# Values estimated by a neural network for possibly hypothetical materials

* Pt6ScSi5 (space group Cmmm): ML-r2SCAN density of electronic states at εF 0.255 per eV per atom
* NiPd8In2 (space group P-1): ML-r2SCAN cohesive energy 4.16 eV/atom
* IrMg4PdY2 (space group Amm2): ML-r2SCAN volume-specific absorption cross-section σ_abs/V of a small sphere in H₂O (400–700 nm) 21.8 μm²/μm³
* Mo2Nb3Rh2Ta (space group P-3m1): ML-r2SCAN calculated density 11.0 g/cc
* Ga3Pd12Pt (space group P4/mmm): ML-r2SCAN figure of merit ρ0λ 12.7 ×10⁻¹⁶ Ω m²
* tetragonal LaOF(100)/HgCr2O4(100) (Fd-3m): ML-r2SCAN+rVV10 with HSE06 band edges barrier height for electrons going from HgCr2O4 to LaOF 3.34 eV
* GaGe2Sc2 (space group Immm): ML-r2SCAN volume-specific absorption cross-section σ_abs/V of a small sphere in H₂O (400–700 nm) 12.7 μm²/μm³
* Rb2MgTe2 (space group Ibam): ML-r2SCAN+rVV10 transverse contraction ratio 0.332